Values estimated by a neural network for possibly hypothetical materials (not calculations):

Task: estimate the ML-DFT-r2SCAN result for SrNb2O4 in P21/c.
Answer: CBM effective mass 1.9 m_e

Task: estimate the ML-DFT-r2SCAN result for the (1-10) surface of HfZr7O16 in P1.
Answer: E_vac − E_VBM 6.6 eV

Q: What does ML-r2SCAN+rVV10 with HSE06 band edges give for Cmcm TiSi2(010) on I-42d MgGeP2(110) (remark: this method failed a lab check)?
A: The E_c − E_F at the interface is 1.0 eV.

Task: estimate the ML-r2SCAN+D3 result for glassy arsenic-selenium (54 at.% As and 46 at.% Se) (remark: a learned potential made the glass).
Answer: estimated bandgap without tail states 1.6 eV